Approximate values: calculated results with some random noise added.

When Sn migration by the vacancy mechanism in GaN (P63mc, wurtzite, on Ga's site, paired with a vacancy of Ga, charge -2) is treated with approximate HSE06 hybrid DFT, the energy at the top of the highest solute-atom jump is about 1.23 eV.
In the approximate r2SCAN meta-GGA description of the C–Zr complex (C_O–Zr_Si) in alpha-quartz SiO₂ (P3₂21) (remark: C_O–Zr_Si(-1) has rearranged away from the named sites), the (0/−1) CTL above the VBM is about 3.2 eV.
Property: valence band offset ΔEv (positive if lower in LaOCl); system: LaOCl on CdCl2 (remark: this method failed a lab check: barrier for holes); approximate r²SCAN+rVV10 with HSE06 band edges value: about -0.90 eV.
Next is the vacancy–H complex (v_Ga–Hᵢ) in monoclinic Ga₂O₃ (remark: the host may rearrange around v_Ga–H_i(+1); v_Ga–H_i can rearrange into a lower defect), where approximate PBE0 puts the (+1/−1) CTL above the VBM at 1.60 eV.
Property: energy on the substitutional site in the interior of Ge relative to the main interface site; system: Be in place of Ge at the interface of GaAs on Ge(110) (1.46×10¹⁴ per cm²); approximate HSE06 hybrid DFT value: 0.1 eV.
Note on P21/m TiS3(001) on P21/c As2Se3(010): valence band offset ΔEv (positive if lower in As₂Se₃) with approximate r²SCAN+rVV10 with HSE06 band edges is about -0.2 eV.
For the energy at the top of the highest solute-atom jump for vacancy-mediated Be diffusion on the Ga sublattice in GaSb (net charge -4) (remark: The guest and the vacancy have formal charges of one sign, so they may repel, and be kept together only by the definition), the approximate r2SCAN meta-GGA value is 2.1 eV.
